| compound | space group | system | functional | remark | result |
|---|---|---|---|---|---|
| film of Pt₃Co on a-ZrO₂ | - | - | ML-DFT (r2SCAN) | a learned potential made the glass; this method failed a lab check | effective metal work function 5.0 eV |
| perovskite CaMnO₃(1 0 0) | Pnma, No. 62 | - | ML-r²SCAN+U+rVV10 | - | VBM depth below vacuum 6.6 eV |
| hexagonal CsCr₂OsO₆ | P6₃/mcm, No. 193 | - | ML-r²SCAN+U | - | effective mass of a hole (m*h) 5 m_0 |
| monoclinic RbGeSbSe₃(1 0 2̄) | P2₁/m, No. 11 | - | ML-r²SCAN+rVV10 | - | E_surf 0.3 J/m^2 |
| orthorhombic Ag₃PSe₄ | Pmn2₁, No. 31 | Cl_Se | ML-r²SCAN with HSE06 band edges | further charges may be stable | (0/−1) charge transition level above the VBM 0.7 eV |
| Sr2TmMnO6 | Fm-3m | - | ML-DFT (r2SCAN) | without LO-TO splitting | highest-frequency Γ mode without LO–TO splitting 754 1/cm |
| triclinic C₄H₁₄F₂N₂O₁₀P₂Bi₂(1 0 0) | P1̄, No. 2 | from the bulk band edges | ML-r²SCAN+rVV10 | - | VBM depth below vacuum 6.9 eV |
| rhombohedral Sc₂Mn₃Co | R3̄m, No. 166 | - | ML-DFT (r2SCAN) | - | estimated energy band gap 0.0 eV |
| orthorhombic Tl₂SnTe₃ | Pnma, No. 62 | temperature: 300 | ML-DFT (r2SCAN) | - | r2SCAN-BTE orientationally averaged lattice thermal conductivity at room temperature in the isotopically pure limit 0.3 W/m-K |
| amorphous Fe50Y37Lu13 oxide | - | - | ML-r²SCAN with HSE06's shift | a learned potential made the glass; this method failed a lab check | estimated Tauc band gap 4.2 eV |
| CuAgAu | C2/m | - | ML-optB86b-vdW | - | enthalpy of formation 0.0 eV/atom |
| hexagonal SrSm₂Np₂Ti₄O₁₇ | P6̄m2, No. 187 | - | ML-DFT (r2SCAN) | - | static dielectric constant ε0 52 |